A fitted model's guesses for materials that may not exist (not first-principles results)

We ran ML-DFT-r2SCAN on amorphous Ni52Fe19Si15P14 (remark: a learned potential made the glass; the modulus is about 15% above a fully relaxed glass's) and found that its elastic modulus is 134 GPa.
When amorphous Si7Se93 is calculated with ML-r2SCAN+rVV10 (remark: a learned potential made the glass), the elastic modulus is 11.4 GPa.
When amorphous Ge22Sb21Te57 is calculated with ML-r2SCAN+rVV10 (remark: a learned potential made the glass), the elastic modulus is 22.9 GPa.
When amorphous Si78Al16P6 oxide is calculated with ML-r2SCAN+rVV10 (remark: a learned potential made the glass), the elastic modulus is 70 GPa.
We ran ML-r2SCAN+rVV10 on non-crystalline Ge–Si–Se (33 at.% Ge, 48 at.% Si and 19 at.% Se) (remark: a learned potential made the glass) and found that its elastic modulus is 77 GPa.
When non-crystalline titanium germanium yttrium oxide (Ge/(Ti+Ge+Y) = 0.33, Y/(Ti+Ge+Y) = 0.17) is calculated with ML-r2SCAN+rVV10 (remark: a learned potential made the glass), the elastic modulus is 99 GPa.
When a-Fe–Co–B–P (90 at.% Fe, 4 at.% Co, 2 at.% B and 4 at.% P) is calculated with ML-DFT-r2SCAN (remark: a learned potential made the glass; the modulus is about 15% above a fully relaxed glass's), the elastic modulus is 147 GPa.
When non-crystalline HfLaON (35.8 at.% Hf, 3.1 at.% La, 30.5 at.% O and 30.5 at.% N) is calculated with ML-r2SCAN+rVV10 (remark: a learned potential made the glass), the elastic modulus is 155 GPa.
When non-crystalline lanthanum silicon tin gallium oxide (Si/(La+Si+Sn+Ga) = 0.26, Sn/(La+Si+Sn+Ga) = 0.25, Ga/(La+Si+Sn+Ga) = 0.19) is calculated with ML-r2SCAN+rVV10 (remark: a learned potential made the glass), the elastic modulus is 88 GPa.
When amorphous H30Sb70 at 1.691 g/cm³ is calculated with ML-r2SCAN+rVV10 (remark: a learned potential made the glass), the elastic modulus is 27.4 GPa.
We ran ML-r2SCAN+rVV10 on non-crystalline Sb–Te–Se (44 at.% Sb, 38 at.% Te and 18 at.% Se) (remark: a learned potential made the glass) and found that its elastic modulus is 20.8 GPa.
When non-crystalline indium zinc gallium tungsten oxide (Zn/(In+Zn+Ga+W) = 0.32, Ga/(In+Zn+Ga+W) = 0.32, W/(In+Zn+Ga+W) = 0.04) is calculated with ML-r2SCAN+rVV10 (remark: a learned potential made the glass), the elastic modulus is 100 GPa.
When amorphous Al64Co36 oxide is calculated with ML-r2SCAN+rVV10 (remark: a learned potential made the glass), the elastic modulus is 145 GPa.
We ran ML-r2SCAN+rVV10 on non-crystalline HfScON (22.9 at.% Hf, 13.5 at.% Sc, 58.5 at.% O and 5.1 at.% N) (remark: a learned potential made the glass) and found that its elastic modulus is 148 GPa.
When amorphous Zr85B9Co6 is calculated with ML-DFT-r2SCAN (remark: a learned potential made the glass; the modulus is about 15% above a fully relaxed glass's), the elastic modulus is 71 GPa.
We ran ML-r2SCAN+rVV10 on amorphous Zn67W18Ga15 oxide (remark: a learned potential made the glass) and found that its elastic modulus is 74 GPa.
We ran ML-r2SCAN+rVV10 on non-crystalline tin zinc silicon oxide (Zn/(Sn+Zn+Si) = 0.27, Si/(Sn+Zn+Si) = 0.17) (remark: a learned potential made the glass) and found that its elastic modulus is 108 GPa.
When non-crystalline Ge–Te–Se (46 at.% Ge, 12 at.% Te and 42 at.% Se) is calculated with ML-r2SCAN+rVV10 (remark: a learned potential made the glass), the elastic modulus is 26.7 GPa.
We ran ML-DFT-r2SCAN on a-Fe–Ba–Co (54 at.% Fe, 26 at.% Ba and 20 at.% Co) (remark: a learned potential made the glass; the modulus is about 15% above a fully relaxed glass's) and found that its elastic modulus is 40.9 GPa.
When amorphous Hf37Si34Al15Mg14 oxynitride with 17% N is calculated with ML-r2SCAN+rVV10 (remark: a learned potential made the glass), the elastic modulus is 131 GPa.
When a-Co–Y–B (58 at.% Co, 7 at.% Y and 35 at.% B) is calculated with ML-DFT-r2SCAN (remark: a learned potential made the glass; the modulus is about 15% above a fully relaxed glass's), the elastic modulus is 185 GPa.
We ran ML-r2SCAN+rVV10 on non-crystalline silicon hafnium aluminum oxide (Hf/(Si+Hf+Al) = 0.31, Al/(Si+Hf+Al) = 0.13) (remark: a learned potential made the glass) and found that its elastic modulus is 84 GPa.
When amorphous Al62Hf34Ge4 oxide is calculated with ML-r2SCAN+rVV10 (remark: a learned potential made the glass), the elastic modulus is 153 GPa.
When non-crystalline tin silicon hafnium oxide (Sn₀.₅₉Si₀.₃₂Hf₀.₀₉O₂) is calculated with ML-r2SCAN+rVV10 (remark: a learned potential made the glass), the elastic modulus is 98 GPa.
We ran ML-r2SCAN+rVV10 on non-crystalline Zr–Te–Se (7 at.% Zr, 20 at.% Te and 73 at.% Se) (remark: a learned potential made the glass) and found that its elastic modulus is 15.9 GPa.
We ran ML-r2SCAN+rVV10 on amorphous Al73Mg27 oxynitride with 52% N (remark: a learned potential made the glass) and found that its elastic modulus is 178 GPa.
We ran ML-r2SCAN+rVV10 on non-crystalline germanium aluminum boron oxide (Al/(Ge+Al+B) = 0.38, B/(Ge+Al+B) = 0.1) (remark: a learned potential made the glass) and found that its elastic modulus is 77 GPa.
When a-W–Al–Ta (79 at.% W, 12 at.% Al and 9 at.% Ta) is calculated with ML-DFT-r2SCAN (remark: a learned potential made the glass; the modulus is about 15% above a fully relaxed glass's), the elastic modulus is 215 GPa.
We ran ML-r2SCAN+rVV10 on non-crystalline Zn–Ge–Te–S (8 at.% Zn, 15 at.% Ge, 12 at.% Te and 65 at.% S) (remark: a learned potential made the glass) and found that its elastic modulus is 17.2 GPa.
When amorphous Ti58Si22Al20 oxide is calculated with ML-r2SCAN+rVV10 (remark: a learned potential made the glass), the elastic modulus is 106 GPa.
When non-crystalline Ge–Te–Se (4 at.% Ge, 84 at.% Te and 12 at.% Se) is calculated with ML-r2SCAN+rVV10 (remark: a learned potential made the glass), the elastic modulus is 18.5 GPa.
When amorphous Ge54H46 at 1.923 g/cm³ is calculated with ML-r2SCAN+rVV10 (remark: a learned potential made the glass), the elastic modulus is 61 GPa.